Surrogate-model predictions

ML-estimated HSE06 hybrid DFT gives a Si–Na defect pair (Siᵢ–Naᵢ) in 3C-SiC [F-43m, cubic] (remark: shallow levels aren't counted) a (+/0) level relative to the valence band maximum of 2.1 eV.

surrogate HSE06 hybrid DFT gives a Si–Nb defect pair (Si_N–Nb_Si) in β-Si₃N₄ (remark: shallow levels aren't counted) a (2+/+) level relative to the valence band maximum of 2.03 eV.

ML-predicted HSE06 hybrid DFT gives a Cl–Bi defect pair (Clᵢ–Bi_Si) in Si (remark: shallow levels aren't counted) a (2+/0) level relative to the valence band maximum of 0.61 eV.

ML-HSE06 hybrid DFT gives a H–W defect pair (Hᵢ–W_Al) in theta-Al₂O₃ (remark: shallow levels aren't counted) a (2+/+) level relative to the valence band maximum of 3.03 eV.

surrogate HSE06 hybrid DFT predicts that a vacancy–I defect pair (V_N–I_N) in GaN (remark: shallow levels aren't counted) has a (3+/2+) level relative to the valence band maximum of 1.94 eV.

ML-estimated HSE06 hybrid DFT predicts that a P–Na defect pair (P_O–Na_Zn) in ZnO (remark: shallow levels aren't counted) has a (5+/4+) level relative to the valence band maximum of 0.23 eV.

estimated HSE06 hybrid DFT predicts that As on O's site next to Cd on Hf's site in HfO2 [Pca21] (remark: shallow levels aren't counted) has a (+/−) level relative to the valence band maximum of 2.71 eV.

ML-predicted HSE06 hybrid DFT predicts that the Zn–vacancy pair (V_Ge–Zn_Ge) in Ge (remark: shallow levels aren't counted) has a (0/−) level relative to the valence band maximum of 0.06 eV.

ML-estimated HSE06 hybrid DFT predicts that a Cl–C defect pair (Clᵢ–C_Si) in sinoite (Si₂N₂O) (remark: shallow levels aren't counted) has a (−/3−) level relative to the valence band maximum of 5.9 eV.

ML-estimated HSE06 hybrid DFT predicts that Li on Al's site next to Mn on Al's site in wurtzite AlN [P63mc] (remark: shallow levels aren't counted) has a (2−/3−) level relative to the valence band maximum of 3.7 eV.

ML-predicted HSE06 hybrid DFT predicts that a F–Cl defect pair (Fᵢ–Cl_C) in C [Fd-3m, cubic] (remark: shallow levels aren't counted) has a (0/−) level relative to the valence band maximum of 4.59 eV.

surrogate HSE06 hybrid DFT predicts that a Ni–B defect pair (Niᵢ–B_Zr) in monoclinic ZrO₂ (remark: shallow levels aren't counted) has a (2+/+) level relative to the valence band maximum of 1.18 eV.

estimated HSE06 hybrid DFT predicts that Re on Hf's site next to a vacancy of O in HfSiO4 [I41/amd] (remark: shallow levels aren't counted) has a (4+/3+) level relative to the valence band maximum of 1.67 eV.

ML-HSE06 hybrid DFT gives La on Sn's site next to interstitial N in alpha-SnO [P4/nmm] (remark: shallow levels aren't counted) a (2+/0) level relative to the valence band maximum of 0 eV.

surrogate HSE06 hybrid DFT predicts that a Na–As defect pair (Na_Ga–As_O) in β-Ga₂O₃ (remark: shallow levels aren't counted) has a (2−/3−) level relative to the valence band maximum of 3.7 eV.

ML-HSE06 hybrid DFT gives a Sn–F defect pair (Sn_Ga–F_As) in GaAs (remark: shallow levels aren't counted) a (3+/+) level relative to the valence band maximum of 0.05 eV.

surrogate HSE06 hybrid DFT gives Sr on Hf's site next to W on Zr's site in HfZrO4 [Pc] (an ordered alloy) (remark: shallow levels aren't counted) a (−/2−) level relative to the valence band maximum of 3.96 eV.

estimated HSE06 hybrid DFT gives a Ta–Nb defect pair (Ta_In–Nb_In) in InP (remark: shallow levels aren't counted) a (4+/3+) level relative to the valence band maximum of 0.14 eV.

ML-predicted HSE06 hybrid DFT predicts that Cl on O's site next to Y on La's site in hexagonal La2O3 [P-3m1] (remark: shallow levels aren't counted) has a (+/0) level relative to the valence band maximum of 4.92 eV.

ML-predicted HSE06 hybrid DFT predicts that C on Ti's site next to interstitial Cu in anatase TiO2 [I41/amd] (remark: shallow levels aren't counted) has a (+/−) level relative to the valence band maximum of 3.54 eV.

ML-predicted HSE06 hybrid DFT gives a H–As defect pair (Hᵢ–As_O) in rutile SnO₂ (remark: shallow levels aren't counted) a (6+/4+) level relative to the valence band maximum of 0.68 eV.